Task: estimate the ML-DFT-HSE06 result for amorphous AlSiON (34.2 at.% Al, 6 at.% Si, 52.6 at.% O and 7.2 at.% N) (remark: a learned potential made the glass).
Answer: estimated E_gap (incl. tail states) 4.50 eV

Task: estimate the ML-DFT-r2SCAN result for amorphous SiAlTiON (25.9 at.% Si, 7.9 at.% Al, 2.2 at.% Ti, 56.4 at.% O and 7.7 at.% N) (remark: a learned potential made the glass).
Answer: estimated E_gap (incl. tail states) 2.65 eV

Q: What does ML-DFT-HSE06 give for amorphous SiScON (33.8 at.% Si, 1.4 at.% Sc, 55.1 at.% O and 9.7 at.% N) (remark: a learned potential made the glass)?
A: The estimated E_gap (incl. tail states) is 4.83 eV.

Q: What does ML-DFT-HSE06 give for amorphous Si–Sb–Te (26 at.% Si, 26 at.% Sb and 48 at.% Te) (remark: a learned potential made the glass)?
A: The estimated band gap excluding tail states is 1.47 eV.

Task: estimate the ML-r2SCAN+D3 result for amorphous Ga–As–Se (8 at.% Ga, 47 at.% As and 45 at.% Se) (remark: a learned potential made the glass).
Answer: estimated band gap excluding tail states 1.52 eV

Q: What does ML-r2SCAN+D3 give for amorphous Si–As–Te–Se (16 at.% Si, 30 at.% As, 24 at.% Te and 30 at.% Se) (remark: a learned potential made the glass)?
A: The estimated band gap excluding tail states is 1.51 eV.

Q: What does ML-DFT-HSE06 give for amorphous Ge–Si–S (40 at.% Ge, 16 at.% Si and 44 at.% S) (remark: a learned potential made the glass)?
A: The estimated band gap excluding tail states is 2.01 eV.

Task: estimate the ML-DFT-HSE06 result for amorphous TaYON (26.6 at.% Ta, 8 at.% Y, 39.3 at.% O and 26.2 at.% N) (remark: a learned potential made the glass).
Answer: estimated E_gap (incl. tail states) 3.32 eV

Task: estimate the ML-DFT-HSE06 result for amorphous Hf–As–Sb–S (23 at.% Hf, 12 at.% As, 10 at.% Sb and 55 at.% S) (remark: a learned potential made the glass).
Answer: estimated band gap excluding tail states 2.46 eV

Task: estimate the ML-DFT-r2SCAN result for amorphous AlSiON (26.4 at.% Al, 13.6 at.% Si, 46.9 at.% O and 13.2 at.% N) (remark: a learned potential made the glass).
Answer: estimated E_gap (incl. tail states) 3.49 eV

Q: What does ML-DFT-r2SCAN give for amorphous silicon strontium scandium oxide (Sr/(Si+Sr+Sc) = 0.08, Sc/(Si+Sr+Sc) = 0.05) (remark: a learned potential made the glass)?
A: The estimated E_gap (incl. tail states) is 4.55 eV.

Task: estimate the ML-DFT-HSE06 result for amorphous silicon tantalum magnesium oxide (Ta/(Si+Ta+Mg) = 0.1, Mg/(Si+Ta+Mg) = 0.09) (remark: a learned potential made the glass).
Answer: estimated E_gap (incl. tail states) 5.17 eV

Q: What does ML-r2SCAN+D3 give for amorphous Ga–Ge–As–Se (5 at.% Ga, 3 at.% Ge, 16 at.% As and 76 at.% Se) (remark: a learned potential made the glass)?
A: The estimated band gap excluding tail states is 1.54 eV.

Task: estimate the ML-DFT-HSE06 result for amorphous silicon scandium oxide (Sc/(Si+Sc) = 0.44) (remark: a learned potential made the glass).
Answer: estimated E_gap (incl. tail states) 5.58 eV

Task: estimate the ML-DFT-HSE06 result for amorphous Sb–Se–S (9 at.% Sb, 40 at.% Se and 51 at.% S) (remark: a learned potential made the glass).
Answer: estimated band gap excluding tail states 2.23 eV

Task: estimate the ML-r2SCAN+D3 result for amorphous As9Ga5Se60S26 (remark: a learned potential made the glass).
Answer: estimated band gap excluding tail states 1.60 eV

Task: estimate the ML-DFT-r2SCAN result for amorphous Mg51Si45Cr4 oxide (remark: a learned potential made the glass).
Answer: estimated E_gap (incl. tail states) 3.82 eV

Q: What does ML-DFT-HSE06 give for amorphous As–Se–S (30 at.% As, 18 at.% Se and 52 at.% S) (remark: a learned potential made the glass)?
A: The estimated band gap excluding tail states is 2.55 eV.

Task: estimate the ML-DFT-HSE06 result for amorphous Ge25As11Se64 (remark: a learned potential made the glass).
Answer: estimated band gap excluding tail states 2.27 eV

Task: estimate the ML-DFT-r2SCAN result for amorphous strontium silicon yttrium oxide (Si/(Sr+Si+Y) = 0.3, Y/(Sr+Si+Y) = 0.26) (remark: a learned potential made the glass).
Answer: estimated E_gap (incl. tail states) 4.05 eV

Task: estimate the ML-DFT-HSE06 result for amorphous Si–As–Se (11 at.% Si, 13 at.% As and 76 at.% Se) (remark: a learned potential made the glass).
Answer: estimated band gap excluding tail states 2.38 eV

Task: estimate the ML-DFT-HSE06 result for amorphous SiAlYON (22.1 at.% Si, 9.1 at.% Al, 6.9 at.% Y, 49.6 at.% O and 12.4 at.% N) (remark: a learned potential made the glass).
Answer: estimated E_gap (incl. tail states) 4.74 eV

Q: What does ML-DFT-HSE06 give for amorphous Si82Al10Nb8 oxide (remark: a learned potential made the glass)?
A: The estimated E_gap (incl. tail states) is 4.98 eV.

Q: What does ML-DFT-HSE06 give for amorphous SiLaAlON (25.9 at.% Si, 6.5 at.% La, 3.6 at.% Al, 58.3 at.% O and 5.8 at.% N) (remark: a learned potential made the glass)?
A: The estimated E_gap (incl. tail states) is 4.98 eV.